amorphous Si67Mg18V15 oxide by an ML model of a learned potential -> density 2.5 g/cc
amorphous As23Te53Se24 by an ML model of a learned potential -> density 5.2 g/cc
amorphous Ga₁₄Si₁₇As₁₅Se₃₅S₁₉ by an ML model of a learned potential -> density 3.5 g/cc
amorphous Ta61Sc21Sb18 oxynitride with 40% N by an ML model of a learned potential -> density 6.1 g/cc
amorphous Si₀.₉₂Ti₀.₀₈O₁.₇₄₂N₀.₁₇₂ by an ML model of a learned potential -> density 2.3 g/cc
amorphous Ga₇Ge₂₈Te₃₁Se₃₄ by an ML model of a learned potential -> density 4.8 g/cc
amorphous Ta₀.₃₉Si₀.₃₈Sr₀.₂₃O₁.₀₄₅N₀.₆₁₄ by an ML model of a learned potential -> density 5.4 g/cc
amorphous silicon lanthanum oxynitride (La/(Si+La) = 0.18, N/(N+O) = 0.23) by an ML model of a learned potential -> density 3.3 g/cc
amorphous (MgO)₀.₈₄₃(Ta₂O₅)₀.₀₈₁(SiO₂)₀.₀₇₆ by an ML model of a learned potential -> density 4.2 g/cc
amorphous Ga₁₈Ge₁₂Te₁₃S₅₇ by an ML model of a learned potential -> density 3.4 g/cc
amorphous Ga₇Ge₁₉P₅Se₆₉ by an ML model of a learned potential -> density 4.0 g/cc
amorphous Si53Mg26Al21 oxide by an ML model of a learned potential -> density 2.5 g/cc